README: all listed values are machine-learned estimates of what the stated method would give and should not be cited as calculations or measurements. Some random noise has been added.

The short answer is that the ML-predicted r2SCAN best-site segregation energy (interface minus semiconductor interior) for an interface between CoSi2 and Ge(100) containing one F atom in an interstitial position (remark: an idealized interface) is -1.87 eV.
Applied to Pt at an interstitial site at the plane of contact between Ti2Cu3 and Si(100) (remark: an idealized interface), ML-predicted r2SCAN gives the interface segregation energy (lowest-energy interface site minus semiconductor bulk site) as -2.8 eV.
The segregation energy (minimum dopant energy over interface sites minus its energy within the semiconductor) for the a-Tm0.7Al0.3O0.91N0.39/SiGe3(001) heterointerface hosting Al occupying one Si site (remark: an idealized interface; a learned potential made the glass), according to ML-predicted r2SCAN, is 0.17 eV.
In the ML-predicted r2SCAN description of the Li_i defect at an interface site in the HfIr3 (relaxed from COD 1522740)/Si(111) stack (remark: an idealized interface), the bulk-to-interface transfer energy (dopant energy at the best interface site minus that in the semiconductor) is -0.96 eV.
The ML-predicted r2SCAN result for the energy of segregation (dopant at the optimal interface site minus dopant in the semiconductor) of the C_i defect at the interface of Ni3Ge on Si(110) (remark: an idealized interface) is -2.6 eV.
ML-predicted r2SCAN puts the segregation energy (energy change on moving the dopant from inside the semiconductor to its most stable interface site) for Fe at an interstitial site at the boundary between Ge(111) and a film of Au (remark: an idealized interface) at -1.90 eV.
In the ML-predicted r2SCAN description of Te at a site normally held by Si where Ni3Ge meets Si(110) (remark: an idealized interface), the interfacial dopant segregation energy is -1.4 eV.
We consider Se substituting for Si at an interface site in the V3Si (A15)/Si(110) stack (remark: an idealized interface), for which the ML-predicted r2SCAN dopant segregation energy is -1.9 eV.
Within ML-predicted r2SCAN, the dopant segregation energy (best interface site relative to the semiconductor interior, negative if the interface is preferred) for substitutional N at the boundary between Si(100) and a film of Lu (remark: an idealized interface) comes to -2.99 eV.
The predicted segregation energy per atom (most stable interface position minus a position inside the semiconductor) for the Sb-on-Si substitution at the interface between HfSi2 and SiGe(100) (remark: an idealized interface), using ML-predicted r2SCAN, is -1.03 eV.
The ML-predicted r2SCAN functional places the interfacial segregation energy for substitutional Bi on the Si site at the buried interface of BaSi-covered Si(100) (remark: an idealized interface) at -2.3 eV.
Density functional theory with ML-predicted r2SCAN puts the segregation energy (energy change on moving the dopant from inside the semiconductor to its most stable interface site) for the ScNi2Ga/Si(110) heterointerface hosting one vanadium atom in an interstitial position (remark: an idealized interface) at -2.3 eV.
